Machine-learning estimates, not calculations

When HfGeTe4(010) covered by AlP(100) is calculated with surrogate r2SCAN+rVV10, the ideal work of separation is 0.47 J m⁻².

When R-3m RbTmS2(0001) on P-3m1 SrMg2Sb2(0001) is calculated with surrogate r2SCAN+rVV10, the ideal work of separation is 0.22 J m⁻².

We ran surrogate r2SCAN+rVV10 on Ca(001) on Ti2N(101) (anti-rutile structure) (remark: this method has passed no lab check, and failed one on pairs that react) and found that its ideal work of separation is 1.8 J m⁻².

When Ir(111) covered by Ag(110) is calculated with surrogate r2SCAN+rVV10, the ideal work of separation is 2.94 J m⁻².

When Tl(10-10) covered by TaN(10-10) (P-62m) is calculated with surrogate r2SCAN+rVV10, the ideal work of separation is 2.03 J m⁻².

We ran surrogate r2SCAN+rVV10 on Fm-3m Rb2O(110) on Pm-3m CsPbF3(100) and found that its ideal work of separation is 0.8 J m⁻².

When NdZn(111) covered by ThN(100) is calculated with surrogate r2SCAN+rVV10, the ideal work of separation is 1.93 J m⁻².

We ran surrogate r2SCAN+rVV10 on MnTe(10-10) covered by Pt(110) (remark: this method failed a lab check: work of separation) and found that its ideal work of separation is 2.44 J m⁻².

We ran surrogate r2SCAN+rVV10 on HfGeO4(112) covered by IrO2(100) (remark: this method failed a lab check: work of separation) and found that its ideal work of separation is 2.3 J m⁻².

We ran surrogate r2SCAN+rVV10 on Pm-3m Ti3AlN(110) on P6/mmm YSi2(10-10) and found that its ideal work of separation is 4.11 J m⁻².

When SrPd2(110) covered by Co2FeAl(100) is calculated with surrogate r2SCAN+rVV10, the ideal work of separation is 2.71 J m⁻².

When Fd-3m LaNi2(100) on Ia-3 Lu2O3(100) is calculated with surrogate r2SCAN+rVV10 (remark: this method failed a lab check: work of separation), the ideal work of separation is 2.19 J m⁻².

When BaMg2Sb2(0001) covered by Ba2SnO4(001) is calculated with surrogate r2SCAN+rVV10, the ideal work of separation is 1.01 J m⁻².

We ran surrogate r2SCAN+rVV10 on ZrGe2(001) covered by ErMg(110) and found that its ideal work of separation is 2.59 J m⁻².

When MnIr(112) covered by MgPd(110) is calculated with surrogate r2SCAN+rVV10, the ideal work of separation is 3.22 J m⁻².

We ran surrogate r2SCAN+rVV10 on Fm-3m HfN(100) on P-3m1 CaI2(0001) (remark: this method failed a lab check: work of separation) and found that its ideal work of separation is 0.37 J m⁻².

When Fm-3m NdTe(100) on Pm-3m NdCd(100) is calculated with surrogate r2SCAN+rVV10, the ideal work of separation is 1.52 J m⁻².

We ran surrogate r2SCAN+rVV10 on I4/mmm In(110) on Fm-3m YB12(100) and found that its ideal work of separation is 1.92 J m⁻².

We ran surrogate r2SCAN+rVV10 on P-3m1 Ti2O(01-11) on Fm-3m Co2FeSi(110) and found that its ideal work of separation is 3.85 J m⁻².

When a Zr(0001)/Si-terminated X1 oxyorthosilicate-structured La2SiO5(010) stack is calculated with surrogate r2SCAN+rVV10 (remark: this method failed a lab check: a work of adhesion's change between two substrates), the ideal work of separation is 1.61 J m⁻².

When P-62m Pd2Ge(10-10) on I41/amd Sn(101) is calculated with surrogate r2SCAN+rVV10, the ideal work of separation is 2.13 J m⁻².

We ran surrogate r2SCAN+rVV10 on InTe(111) covered by ZrB12(111) and found that its ideal work of separation is 1.55 J m⁻².

When P-3m1 Ta2C(0001) on P63/mmc Ti2GaN(0001) is calculated with surrogate r2SCAN+rVV10, the ideal work of separation is 6.12 J m⁻².

We ran surrogate r2SCAN+rVV10 on LiF(100) covered by ZnTe(110) and found that its ideal work of separation is 0.17 J m⁻².